Machine-learning estimates, not calculations

Formula	Functional	Remark	Work of separation W_sep [J m⁻²]
orthorhombic LaOS (201) covered by cubic NiAl (110)	estimated r2SCAN+rVV10	this method failed a lab check: work of separation	1.47
Pm-3n Nb3Sn(110) on Ibam SiS2(110)	estimated r2SCAN+rVV10	this method failed a lab check: work of separation	1.72
hexagonal Sr (0001) covered by B2 TiTc (111)	estimated r2SCAN+rVV10	-	2.44
cubic TiC (100) covered by cubic DyH2 (111)	estimated r2SCAN+rVV10	-	2.12
orthorhombic BaCl2 (100) covered by scheelite-type ZrGeO4 (001)	estimated r2SCAN+rVV10	-	0.47
cubic CdF2 (110) covered by cubic InAs (110)	estimated r2SCAN+rVV10	-	0.66
trigonal SrMg2Sb2 (0001) covered by tetragonal Ga2Te5 (100)	estimated r2SCAN+rVV10	-	0.37
Nb2C (01−11)/CoAl (110) interface	estimated r2SCAN+rVV10	this method has passed no lab check, and failed one on pairs that react	3.55
tetragonal SnO2 (101) covered by trigonal Co2AlSi2 (01-11)	estimated r2SCAN+rVV10	this method failed a lab check: work of separation	2.28
I4/mmm VNi3(101) on I4/mcm Ta2Ni(110)	estimated r2SCAN+rVV10	-	5.54
monoclinic Cu2SiS3 (010) covered by cubic InP (110)	estimated r2SCAN+rVV10	-	0.54
orthorhombic Cu2SnTe3 (010) covered by CsCl-type YbIn (100)	estimated r2SCAN+rVV10	-	1.84
Pm-3m MgPd(110) on Im-3m Nb(110)	estimated r2SCAN+rVV10	-	2.95
β-Mn-type Mo3Al2C (100) covered by β-Mo2N (001)	estimated r2SCAN+rVV10	-	4.44
cubic CaO (100) covered by cubic SrO (100)	estimated r2SCAN+rVV10	-	0.55
orthorhombic SrCaGe (001) covered by cubic YbHg (100)	estimated r2SCAN+rVV10	this method failed a lab check: work of separation	1.41
tetragonal ZnGa2Se4 (100) covered by MAX-phase Ti2GaN (0001)	estimated r2SCAN+rVV10	this method failed a lab check: work of separation	2.29
I4/mcm Ta2B(001) on Fm-3m KF(100)	estimated r2SCAN+rVV10	this method failed a lab check: work of separation	0.43
hexagonal V2AlC (0001) covered by orthorhombic FeB (110)	estimated r2SCAN+rVV10	-	4.56
P4/nmm AgLaOS(001) on R-3m Al4C3(0001)	estimated r2SCAN+rVV10	-	1.34
TiO2-terminated SrTiO3 (001)/Hf (0001) interface	estimated r2SCAN+rVV10	this method failed a lab check: a work of adhesion's change between two substrates	2.84
hexagonal BN (0001) covered by hexagonal TaB2 (0001)	estimated r2SCAN+rVV10	this method failed a lab check: work of separation	0.51
fcc Rh (100) covered by hexagonal Hf (10-10)	estimated r2SCAN+rVV10	-	6.11
cubic SrCl2 (111) covered by SiO2 (101) (P41212)	estimated r2SCAN+rVV10	-	1.72